Estimates, from a fitted model

# ML-estimated thermal conductivity κ [W/(cm K)]; ML-estimated highest optical phonon frequency [cm-1]
K0.9Tl0.1BaPO4 0.015, 1066
Cs9BiS6 0.0039, 267
Cu1.8Se0.4Te0.6 0.029, 218
Ba0.75Au0.25F2 0.013, 486
MgSePb 0.073, 232
IrF4 0.033, 681
CdI 0.0074, 141
K7NbSb4 0.008, 263
SrHgSe2 0.0064, 183
FeCoO2 0.076, 549
ScI3 0.012, 248
TlInO2 0.029, 506
Ga2Si2O7 0.079, 1158
Ca0.9Zn0.1F2 0.038, 418
Cu2PtF6 0.025, 609
CaBiPbSe3F 0.0073, 247